Values estimated by a neural network for real and hypothetical materials

NbGdCu [I4mm] / ML-DFT-r2SCAN / plasma frequency: 4.01 eV
ZrVCr [Imma], (112) surface / ML-DFT-r2SCAN / electron work function: 3.81 eV
Cu$_3$Ga [Cmcm] / ML-DFT-r2SCAN (remark: without LO-TO splitting) / highest phonon wavenumber at q = 0 (without LO–TO splitting): 250 cm^-1
L21 Co$_2$VGa / ML-DFT-r2SCAN / plasma frequency: 2.86 eV
KNaAgPS$_4$ [P1] / ML-DFT-r2SCAN / effective mass (holes): 1.25 m₀
fcc Al, dilute-limit Sb incorporation / ML-DFT-r2SCAN / enthalpy of solution from the pure element: 1.37 eV
Mg$_2$Sc$_2$Zn$_2$Ni$_7$O$_{21}$ [C2/m] / ML-r2SCAN+U and HSE06 / electronic part of the relative permittivity (ε$_{el}$): 5.72
MgCaSe$_2$ [Pmc2$_1$], neutral Se vacancy (V$_{Se}$), Se-rich / ML-DFT-r2SCAN / energy of formation: 4.48 eV
amorphous As oxide / ML-DFT-r2SCAN (remark: a learned potential made the glass) / per-atom formation energy: -1.76 eV atom⁻¹
amorphous Bi51N28H11O10 at 2.303 g/cm³ / ML-r2SCAN+rVV10 (remark: a learned potential made the glass) / tensile modulus: 51.2 GPa
Sr$_3$Mn$_2$HfO$_9$ [C2] / ML-r2SCAN+U (remark: without LO-TO splitting) / highest phonon wavenumber at q = 0 (without LO–TO splitting): 833 cm^-1
SrO3 [Aea2], N on O's site / ML-r2SCAN with HSE06 band edges (remark: further charges may be stable) / donor level (0/+1) above E$_v$: 1.10 eV
P6$_3$/mmc Cr$_2$AlC (0001) with an I4$_1$/amd SrCu$_2$O$_2$ (100) overlayer / ML-r2SCAN+rVV10 (remark: this method failed a lab check) / interface separation energy: 2.56 J/m2
InSc$_3$O$_6$ [Ibam], (011) surface plane / ML-DFT-r2SCAN / ionisation energy: 6.40 eV
P4/nmm LaOCl (001) covered by Fm-3m TiN (100), lattice match 2 / ML-r2SCAN+rVV10 with HSE06 band edges (remark: this method failed a lab check) / n-type barrier height: 0.47 eV
Sc$_3$InSe [Pnma] / ML-DFT-r2SCAN / B$_0$: 75 GPa
monolayer WSi2N4 on TaC(100) / ML-r2SCAN+rVV10 with HSE06 band edges (remark: this method failed a lab check) / n-type barrier height: 0.39 eV
amorphous As61Ti39 oxide / ML-DFT-r2SCAN (remark: a learned potential made the glass) / total dielectric constant (electronic + ionic): 13.4
Ni(AlF$_4$)F [C2/c] / ML-DFT-HSE06 / electronic part of the relative permittivity (ε$_{el}$): 2.09
Zn2InPN4 [Pc] / ML-DFT-r2SCAN / high-frequency dielectric constant ε$_∞$ (r2SCAN): 5.45
In0.1875Al0.8125As0.6875P0.3125/GaP0.25Sb0.75 on InP(110) / ML-HSE06 + spin-orbit coupling (remark: this method failed a lab check) / valence band offset of In$_{0.1875}$Al$_{0.8125}$As$_{0.6875}$P$_{0.3125}$ with respect to GaP$_{0.25}$Sb$_{0.75}$: -0.99 eV
Sc$_2$HgSb$_{10}$S$_{11}$ [R3m] / ML-DFT-r2SCAN / enthalpy of formation: -0.59 eV atom⁻¹
InP/In$_{0.5}$Ga$_{0.5}$As$_{0.875}$Sb$_{0.125}$ (substrate: In$_{0.625}$Ga$_{0.375}$P(001)) / ML-HSE06 + spin-orbit coupling (remark: this method failed a lab check) / valence band offset of InP with respect to In$_{0.5}$Ga$_{0.5}$As$_{0.875}$Sb$_{0.125}$: -0.67 eV
Rb3AuGa4 [Pmmn], (110) surface / ML-DFT-r2SCAN / ionisation energy: 1.80 eV